Machine-learning estimates, not calculations

TiAl$_{3}$(112) deposited on Bi(01-12) by ML-r²SCAN+rVV10 -> work of separation 1.5 J/m²
NbIr$_{3}$(110) deposited on PtGe(001) by ML-r²SCAN+rVV10 -> work of separation 4.02 J/m²